Properties predicted by machine learning for possibly hypothetical materials (not first-principles results).

Compound  Space group  System  Method  Median group velocity of heat-carrying phonons [km s⁻¹]
Cu₂MgGeSe₄  I4̄2m, No. 121  calculated at 300 K  ML-DFT-r2SCAN  2.19
Cs₂CuTaSe₄  Fddd, No. 70  calculated at 300 K  ML-r²SCAN+rVV10  1.32
Rb3SbSe4  R3c  at 300 K  ML-r²SCAN+rVV10  1.116
SrCuScTe₂Se  Cmcm, No. 63  calculated at 300 K  ML-r²SCAN+rVV10  1.99
CdPd2S3  P41212  at 300 K  ML-DFT-r2SCAN  1.96
CoMnIn2O6  R3  at 300 K  ML-r²SCAN+U  3.31
InC₂N₃  Cc, No. 9  calculated at 300 K  ML-DFT-r2SCAN  2.43
La2SiO4(CO3)  P-1  at 300 K  ML-DFT-r2SCAN  2.67
CaCoS2  P21/m  at 300 K  ML-r²SCAN+U  2.56
BiTa3O9  C2/m  at 300 K  ML-DFT-r2SCAN  2.25
YBiS3  R-3  at 300 K  ML-DFT-r2SCAN  1.90
SrPtTeO₆  P312, No. 149  calculated at 300 K  ML-DFT-r2SCAN  2.57
Sc₁₄Cu₂Ge₃Se₁₆  C2/m, No. 12  calculated at 300 K  ML-r²SCAN+rVV10  2.51
Y2SiW3O11  P43212  at 300 K  ML-DFT-r2SCAN  2.86
ordered Ba₁.₅Ca₀.₅PoO₄  P1̄, No. 2  calculated at 300 K  ML-DFT-r2SCAN  1.85
IrSe₂Cl  C2/m, No. 12  calculated at 300 K  ML-DFT-r2SCAN  2.20
calcium hexafluorotitanate  R3̄, No. 148  calculated at 300 K  ML-r²SCAN+U  2.36
Rb2BiMoSe4(PSe4)  Ibca  at 300 K  ML-DFT-r2SCAN  1.169
La₂VO₅  C2/c, No. 15  calculated at 300 K  ML-r²SCAN+U  2.42
Mg₂CdSiTe₂Se₂  Fmm2, No. 42  calculated at 300 K  ML-r²SCAN+rVV10  1.78
tungsten oxytetrafluoride  I4, No. 79  calculated at 300 K  ML-r²SCAN+rVV10  2.00
PTe  P1̄, No. 2  calculated at 300 K  ML-r²SCAN+rVV10  1.25
BiAsSe2S  R3m  at 300 K  ML-DFT-r2SCAN  1.81
KHoZnSe3  Cmcm  at 300 K  ML-r²SCAN+rVV10  1.67
Pr₃NbBi₇I₃O₁₆  P3̄m1, No. 164  calculated at 300 K  ML-DFT-r2SCAN  1.74
Ba₂CrSbO₆  P6₃/mmc, No. 194  calculated at 300 K  ML-r²SCAN+U  3.01
Cd₂FeO₄Cl  Pbcm, No. 57  calculated at 300 K  ML-r²SCAN+U  2.14
AgNZnSiSe₄  I4̄, No. 82  calculated at 300 K  ML-r²SCAN+rVV10  1.66
Na3Tl15BiI20  P-3m1  at 300 K  ML-r²SCAN+rVV10  1.000
Li₄P₂O₆  P3̄m1, No. 164  calculated at 300 K  ML-DFT-r2SCAN  4.14
AgGaAlP₅  I4̄, No. 82  calculated at 300 K  ML-DFT-r2SCAN  2.79
BaAsPIO₈  I4/mmm, No. 139  calculated at 300 K  ML-r²SCAN+U  2.29